Surrogate-model predictions

According to estimated HSE06, substitutional La on the Hf site directly beside a single Si vacancy in hafnon (HfSiO4) has a binding energy (attraction positive) for La_Hf(-1) + v_Si(0) → La_Hf–v_Si(-1) of 0.8 eV.
At the ML-estimated HSE06 level, the Lu_Hf-Fe_i complex in polar orthorhombic HfO2 [Pca21] shows a binding energy (positive if they attract) (between neutral defects) of 3.43 eV.
According to estimated HSE06, the Al_Zn-K_In pair in InGaZnO4 [P2/m] (an ordered alloy) has an energy lowering upon pairing, Al_Zn(+1) + K_In(-1) → Al_Zn–K_In(0) of 0.52 eV.
According to ML-estimated HSE06, the B_Si-Cu_i complex in α-quartz SiO2 has a neutral complex dissociation energy of 6.24 eV.
According to estimated HSE06, a cadmium atom occupying a gallium site next to a Nb_Ga substitution in wurtzite GaN has a charge-conserving binding energy for Cd_Ga(-1) + Nb_Ga(+2) → Cd_Ga–Nb_Ga(+1) of 1.13 eV.
According to ML-predicted HSE06, F on O's site next to interstitial vanadium (V, which isn't a vacancy) in wurtzite ZnO [P63mc] has a binding energy ((F_O–vanadium_i)⁺³ from F_O⁺¹ + vanadium_i⁺², positive means attraction) of -1.04 eV.
At the ML-predicted HSE06 level, the In_Al-V_Al complex in wurtzite AlN shows a complex binding energy with E_F at the conduction band's bottom of 0.15 eV.
According to ML-estimated HSE06, the Nb_Al-Co_i pair in α-Al2O3 has a binding energy (positive if they attract) (Fermi level at mid-gap) of 0.07 eV.
According to ML-estimated HSE06, As replacing O paired with an interstitial vanadium atom in rutile GeO2 has an association energy (energy released on pairing) for neutral defects of 2.3 eV.
At the ML-predicted HSE06 level, Ga occupying one Ce site and Ge occupying one Ce site on neighbouring sites in ceria (CeO2) shows an energy released by the reaction Ga_Ce(+1) + Ge_Ce(+1) → Ga_Ce–Ge_Ce(+2) of 0.58 eV.
According to estimated HSE06, a complex of the K interstitial and F occupying one Se site at nearest-neighbour separation in 2H-WSe2 has a binding energy (Fermi level at the valence band's top) of -0.22 eV.
At the surrogate HSE06 level, interstitial H next to interstitial Na in rock-salt MgO shows a binding energy for all-neutral constituents of 3.17 eV.
According to surrogate HSE06, a complex of a Be atom occupying a C site and interstitial F in C [Fd-3m] has a binding energy (positive if they attract) (Be_C(-2) + F_i(-1) → Be_C–F_i(-3)) of -1.86 eV.
According to surrogate HSE06, a Hf atom occupying a Ga site next to a Sc atom occupying a Ga site in monoclinic Ga2O3 has a binding energy (positive if they attract) (Hf_Ga(+1) + Sc_Ga(0) → Hf_Ga–Sc_Ga(+1)) of 0.09 eV.
According to ML-estimated HSE06, the Ba_Zr-Sr_Zr pair in monoclinic ZrO2 [P21/c] has a binding energy of the neutral pair of 1.54 eV.
At the ML-predicted HSE06 level, Cu on Sn's site next to La on Sn's site in tetragonal rutile SnO2 shows an association energy for Cu_Sn(-2) + La_Sn(-1) → Cu_Sn–La_Sn(-3) of -0.11 eV.
According to ML-predicted HSE06, the nearest-neighbour configuration of an empty Zn lattice site and In on the Zn sublattice in zinc-blende ZnSe has a binding energy (positive if they attract) (In_Zn(+1) + v_Zn(0) → In_Zn–v_Zn(+1)) of 0.31 eV.
At the ML-hybrid DFT (HSE06) level, a Mg atom occupying a La lattice site neighboring a vanadium interstitial defect in rhombohedral LaAlO3 [R-3c] shows a binding energy Eb (Mg_{La}′ + vanadium_{i}• -> (Mg_{La}–vanadium_{i})×, positive = bound) of 1.19 eV.
At the surrogate HSE06 level, N on B's site next to Nb on B's site in hexagonal BN shows a complex binding energy for total charge 0 of 1.55 eV.
According to ML-predicted HSE06, Cl on S's site next to Y on W's site in 2H-WS2 [P63/mmc] has a binding energy (positive if they attract) (Cl_S(+1) + Y_W(-2) → Cl_S–Y_W(-1)) of 1.57 eV.
According to estimated HSE06, a nearest-neighbor pair of interstitial K and Li substituting for Be in wurtzite BeO has a complex binding energy with E_F at mid-gap of 0.96 eV.
According to ML-estimated HSE06, a Fe interstitial beside Sb on the Si site in diamond cubic Si [Fd-3m] has a pair binding energy for a Fermi level at mid-gap of -0.17 eV.
At the estimated HSE06 level, a complex of the F interstitial and the Ni_i defect at nearest-neighbour separation in anatase TiO2 [I41/amd] shows a pair binding energy at total charge +1 of 0.35 eV.
At the estimated HSE06 level, substitutional Zn on the Zr site adjacent to Al occupying one Zr site in Hf0.5Zr0.5O2 in hafnia's polar orthorhombic form, with Hf and Zr in alternate (001) planes shows a binding energy with pair and constituents neutral of 1.17 eV.
At the surrogate HSE06 level, Na on Ca's site next to Zr on Ca's site in fluorite CaF2 shows a fixed-charge binding energy (q = +1) of 0.97 eV.
At the ML-estimated HSE06 level, a nearest-neighbor pair of a carbon atom at an interstitial site and substitutional manganese on the zirconium sublattice in zircon, ZrSiO4 shows a binding energy for all-neutral constituents of 3.24 eV.
According to ML-estimated HSE06, a fluorine atom occupying a phosphorus site paired with silicon substituting for indium in zinc-blende InP has a binding energy (positive if they attract) (between neutral defects) of 0.84 eV.
According to ML-estimated HSE06, the P_Ge-Na_i pair in Ge-I has a binding energy (Fermi level at the conduction band's bottom) of 0.09 eV.
According to ML-predicted HSE06, the 1NN complex of a single Fe atom replacing C with the S-on-C substitution in β-SiC has a complex binding energy for total charge +3 of -0.73 eV.
According to ML-predicted HSE06, a single C atom replacing O paired with one B atom in place of a host Y atom at nearest-neighbour distance in cubic Y2O3 has a E_B (neutral) of 2.06 eV.
According to ML-predicted HSE06, interstitial K in the first coordination shell of Sb on the Si sublattice in β-Si3N4 has a binding energy (positive if they attract) (Fermi level at the valence band's top) of -0.52 eV.
At the ML-predicted HSE06 level, the Al_Sr-N_O pair in tetragonal SrTiO3 [I4/mcm] shows an energy gain upon Al_Sr(+1) + N_O(-1) → Al_Sr–N_O(0) of 0.17 eV.